Machine-learning estimates, not calculations

Task: estimate the ML-hybrid DFT (HSE06) result for the complex formed by substitutional Y on the Zr site and Cr at an interstitial site (Y_{Zr}–Cr_{i}) in HfZrO4 (No. 7) (an ordered alloy).
Answer: binding energy Eb ((Y_{Zr}–Cr_{i})^{2+} from Y_{Zr}^{-} + Cr_{i}^{3+}, positive = bound) 0.67 eV

Q: What does ML-predicted hybrid DFT (HSE06) give for Pd on Si's site next to a vacancy of Si in 4H-SiC (P63mc) (remark: shallow levels aren't counted)?
A: The charge-state transition level (−/2−) referenced to the VBM is 1.85 eV.

Task: estimate the estimated hybrid DFT (HSE06) result for Be on Hf's site next to interstitial vanadium (V, which isn't a vacancy) in monoclinic HfO2 (P21/c).
Answer: binding energy Eb (neutral pair from neutral constituents, positive = bound) 7.03 eV

Task: estimate the ML-estimated hybrid DFT (HSE06) result for the complex formed by substitutional Sn on the Si site and Cr at an interstitial site (Sn_{Si}–Cr_{i}) in alpha-quartz SiO2 (remark: shallow levels aren't counted).
Answer: charge-state transition level (−/2−) referenced to the VBM 7.48 eV

Q: What does ML-predicted hybrid DFT (HSE06) give for C migration by the vacancy mechanism in ZnTe (F-43m) (zinc-blende, on Zn's site, paired with a vacancy of Zn, charge 0)?
A: The migration barrier is 2.3 eV.

Q: What does surrogate hybrid DFT (HSE06) give for the complex formed by substitutional Ge on the Cd site and a Te vacancy (Ge_{Cd}–V_{Te}) in CdTe?
A: The binding energy Eb ((Ge_{Cd}–V_{Te})^{0} from Ge_{Cd}^{0} + V_{Te}^{0}, positive = bound) is 0.78 eV.

Q: What does estimated hybrid DFT (HSE06) give for Cd on Zr's site next to Sr on Zr's site in monoclinic ZrO2 (P21/c)?
A: The binding energy Eb (neutral pair from neutral constituents, positive = bound) is 1.04 eV.

Task: estimate the surrogate hybrid DFT (HSE06) result for the complex formed by substitutional Br on the N site and substitutional P on the N site (Br_{N}–P_{N}) in GaN.
Answer: binding energy Eb (neutral pair from neutral constituents, positive = bound) 0.13 eV

Task: estimate the surrogate hybrid DFT (HSE06) result for Ag interstitial migration in ordered zinc-blende InGaAs2 (q=+2).
Answer: migration barrier 0.52 eV

Task: estimate the surrogate hybrid DFT (HSE06) result for the complex formed by substitutional C on the La site and substitutional Zn on the La site (C_{La}–Zn_{La}) in hexagonal La2O3 (No. 164).
Answer: binding energy Eb (neutral pair from neutral constituents, positive = bound) 4.65 eV

Task: estimate the estimated hybrid DFT (HSE06) result for the complex formed by substitutional Bi and Ni at an interstitial site (Bi_{C}–Ni_{i}) in cubic diamond (C) (remark: shallow levels aren't counted).
Answer: charge-state transition level (0/−) referenced to the VBM 3.97 eV

Q: What does ML-estimated hybrid DFT (HSE06) give for the complex formed by substitutional P on the Si site and substitutional S on the N site (P_{Si}–S_{N}) in beta-Si3N4 (No. 176)?
A: The binding energy Eb ((P_{Si}–S_{N})^{2+} from P_{Si}^{+} + S_{N}^{+}, positive = bound) is -0.58 eV.

Q: What does estimated hybrid DFT (HSE06) give for the complex formed by substitutional Hf on the Zn site and Mn at an interstitial site (Hf_{Zn}–Mn_{i}) in InGaZnO4 (No. 10) (an ordered alloy) (remark: shallow levels aren't counted)?
A: The charge-state transition level (4+/3+) referenced to the VBM is 1.48 eV.

Task: estimate the ML-estimated hybrid DFT (HSE06) result for the complex formed by substitutional Ga on the N site and a B vacancy (Ga_{N}–V_{B}) in hexagonal BN (remark: shallow levels aren't counted).
Answer: charge-state transition level (0/−) referenced to the VBM 2.67 eV

Task: estimate the estimated hybrid DFT (HSE06) result for the complex formed by Co at an interstitial site and Na at an interstitial site (Co_{i}–Na_{i}) in anatase (TiO2).
Answer: binding energy Eb ((Co_{i}–Na_{i})^{4+} from Co_{i}^{3+} + Na_{i}^{+}, positive = bound) -0.16 eV

Q: What does ML-predicted hybrid DFT (HSE06) give for Cd on Sr's site next to Re on Ti's site in tetragonal SrTiO3 (I4/mcm)?
A: The binding energy Eb ((Cd_{Sr}–Re_{Ti})^{2+} from Cd_{Sr}^{0} + Re_{Ti}^{2+}, positive = bound) is 0.12 eV.